# Machine-learning estimates

ML-r2SCAN+rVV10 with HSE06 band edges run on I-42m Cu2HgGeS4(110) on Fm-3m KH(110) finished: valence band offset E_v(film) − E_v(substrate) = 1.11 eV